Estimates, from a fitted model

# ML-estimated Vickers hardness H_V [GPa]; ML-estimated rigidity [GPa]
B1.1Rh0.98Ag0.02 | 15.9, 115
Si7Ru3 | 11.5, 112
Pt2.369Ir0.012Fe0.63Ni0.962Cu0.027 | 2.94, 85
Ti2W3 | 6.7, 82
Cr2CoC | 9.5, 112
Ni3O | 4.44, 65
La3Ni12.12B2.88 | 7.2, 65
BaNaAgS3 | 1.46, 17.4
YbCd2P2 | 3.88, 36.3
PrH3 | 5.6, 45.9
Zr2As2O9 (Cc, No. 9) | 7.2, 51
Ti0.15In0.85C | 7.2, 48.8
CeO4 | 4.56, 33.6
Nb2B3 | 26.0, 214
Ga0.02Ni0.38Fe0.4Cr0.2 | 1.90, 74
ZrB2Rh3 | 14.6, 122